Surrogate-model predictions

When N at the O position paired with S at the O position in monoclinic ZrO2 (P21/c, no. 14) is calculated with ML-predicted HSE06, the association energy for Fermi energy at mid-gap (positive = bound) is 0.47 eV.

We ran ML-predicted HSE06 on Mo at the Be position paired with Y at the Be position in α-BeO (remark: shallow levels aren't counted) and found that its E(−1/−2) - E_VBM is 8.31 eV.

We ran ML-predicted HSE06 on Lu on In's site next to Na on In's site in CuAu-I ordered InGaAs2 (P-4m2) (an ordered alloy) and found that its association energy for Lu_In^{×} + Na_In′ → (Lu_In–Na_In)′ (positive = bound) is 0.06 eV.

We ran ML-predicted r2SCAN on As migration by the interstitial mechanism in AlN (P63mc) (wurtzite, charge +3) and found that its migration barrier is 1.52 eV.

When a Na interstitial paired with a Na interstitial in Si is calculated with ML-predicted HSE06, the association energy for Na_i^{•} + Na_i^{•} → (Na_i–Na_i)^{••} (positive = bound) is -0.36 eV.

When Sb at the Y position paired with a Li interstitial in cubic Y2O3 (Ia-3, no. 206) is calculated with estimated HSE06, the association energy for neutral defects (positive = bound) is 1.17 eV.

When Sr migration by the interstitial mechanism in CdTe (F-43m) (zinc-blende, charge +2) is calculated with surrogate r2SCAN, the migration barrier is 1.02 eV.

We ran ML-HSE06 on Cr at the C position paired with a N interstitial in 4H-SiC and found that its association energy for Cr_C^{••} + N_i^{×} → (Cr_C–N_i)^{••} (positive = bound) is 0.8 eV.

We ran ML-r2SCAN on Pt migration by the interstitial mechanism in SiO2 (P3221) (α-quartz, charge +1) and found that its migration barrier is 0.45 eV.

We ran surrogate HSE06 on Na at the Zn position paired with Y at the Zn position in zinc-blende ZnS and found that its association energy for Fermi energy at the valence band edge (positive = bound) is 0.45 eV.

When P hopping between interstitial positions in Ge (charge state 0) is calculated with ML-r2SCAN, the migration barrier is 0.44 eV.

When N migration by the vacancy mechanism in TiSi2 (Fddd) (C54, on Ti's site, paired with a vacancy of Ti) is calculated with estimated r2SCAN, the migration barrier is 3.26 eV.

We ran estimated HSE06 on Cd at the Ga position paired with Hf at the Ga position in GaP and found that its association energy for neutral defects (positive = bound) is 2.63 eV.

When C at the Se position paired with Ti at the Zn position in ZnSe is calculated with surrogate HSE06, the association energy for C_Se′ + Ti_Zn^{•} → (C_Se–Ti_Zn)^{×} (positive = bound) is 1.93 eV.

We ran ML-predicted HSE06 on Al hopping between interstitial positions in polar orthorhombic HfO2 (Pca21, no. 29) (charge state -1) and found that its migration barrier is 1.69 eV.

We ran estimated HSE06 on Li on In's site next to interstitial Mn in bixbyite In2O3 (Ia-3) and found that its association energy for neutral defects (positive = bound) is 5.11 eV.